Machine-learning estimates, not calculations

* monoclinic HfO2 (P2_1/c), Mn_Hf–N_i: ML-estimated HSE (remark: shallow levels aren't counted) trap level Et − Ev (2+/+) 1.41 eV